Within ML-hybrid DFT (HSE06), the N_{O} defect in SrSeO3 in P21/m (remark: further charges may be stable) is found to have a transition level above valence band (0/-1) of 2.08 eV.
The Vac_{S} defect in La3SbS6 in Cmc21 was studied in ML-r2SCAN+rVV10 with HSE06 band edges (remark: further charges may be stable), where its transition level above valence band (0/-1) equals 1.70 eV.
Within ML-DD-RSH-CAM, the Rh_{Sr} defect in Sr2MgTeO6 in C2/m (remark: further charges may be stable) is found to have a transition level above valence band (0/-1) of 4.92 eV.
Within ML-hybrid DFT (HSE06), the Te_{Sb} defect in La3SbO3 in C2/m (remark: further charges may be stable) is found to have a transition level above valence band (0/-1) of 0.89 eV.
The O_{i} defect in Ag2VO2(AsO4) in P-1 was studied in ML-r2SCAN with HSE06 band edges (remark: further charges may be stable), where its transition level above valence band (0/-1) equals 1.48 eV.
The N_{O} defect in post-aragonite BaCO3 was studied in ML-r2SCAN with HSE06 band edges (remark: further charges may be stable), where its transition level above valence band (0/-1) equals 2.86 eV.
Within ML-hybrid DFT (HSE06), the Mg_{In} defect in Ag2In2SeS3 in C2 (remark: further charges may be stable) is found to have a transition level above valence band (0/-1) of 0.02 eV.
Within ML-r2SCAN+rVV10 with HSE06 band edges, the Na_{W} defect in tetragonal NaGdW2O8 in I-4 (remark: further charges may be stable) is found to have a transition level above valence band (0/-1) of 2.10 eV.
Within ML-hybrid DFT (HSE06), the B_{Ge} defect in GeSiS3 in P21/c (remark: further charges may be stable) is found to have a transition level above valence band (0/-1) of 1.68 eV.
Within ML-DD-RSH-CAM, N on S's site in TiS3 in P21/m (remark: further charges may be stable) is found to have a transition level above valence band (0/-1) of 0.59 eV.
The F_{O} defect in CuBO2 in I-42d was studied in ML-r2SCAN with HSE06 band edges (remark: further charges may be stable), where its transition level above valence band (0/-1) equals 2.53 eV.
Within ML-hybrid DFT (HSE06), the K_{Ba} defect in BaTiTeO6 in P312 (remark: further charges may be stable) is found to have a transition level above valence band (0/-1) of 0.64 eV.
Within ML-r2SCAN with HSE06 band edges, Cl on O's site in Sr2HfO4 in P21/c (remark: further charges may be stable) is found to have a transition level above valence band (0/-1) of 5.24 eV.
Within ML-hybrid DFT (HSE06), Li on Sr's site in SrZnBeO3 in Cc (remark: further charges may be stable) is found to have a transition level above valence band (0/-1) of 0.53 eV.
Within ML-r2SCAN with HSE06 band edges, the Vac_{O} defect in MgSi2O5 in P-1 (remark: further charges may be stable) is found to have a transition level above valence band (0/-1) of 6.69 eV.
Within ML-hybrid DFT (HSE06), the Ni_{In} defect in AgCd2InSe4 in I-42m (remark: further charges may be stable) is found to have a transition level above valence band (0/-1) of 0.33 eV.
Within ML-r2SCAN with HSE06 band edges, the Vac_{As} defect in GaGeAs2 in P-3m1 (remark: further charges may be stable) is found to have a transition level above valence band (0/-1) of 0.09 eV.
Within ML-r2SCAN with HSE06 band edges, the Li_{Cd} defect in Cd3ZnO4 in Pmn21 (remark: further charges may be stable) is found to have a transition level above valence band (0/-1) of 0.21 eV.
Within ML-r2SCAN with HSE06 band edges, interstitial H in MgSeO4 in Cmcm (remark: further charges may be stable) is found to have a transition level above valence band (0/-1) of 3.48 eV.
Within ML-DD-RSH-CAM, the Al_{Ge} defect in GeS in Pnma (remark: further charges may be stable) is found to have a transition level above valence band (0/-1) of 1.08 eV.
Within ML-hybrid DFT (HSE06), the Vac_{C} defect in C8H8N4O2S in Cc (remark: further charges may be stable) is found to have a transition level above valence band (0/-1) of 3.26 eV.
The Si_{As} defect in LaAs2 in P21/c was studied in ML-DD-RSH-CAM (remark: further charges may be stable), where its transition level above valence band (0/-1) equals 0.11 eV.
Within ML-hybrid DFT (HSE06), Mn on Y's site in YBO2Se in Cmc21 (remark: further charges may be stable) is found to have a transition level above valence band (0/-1) of 0.60 eV.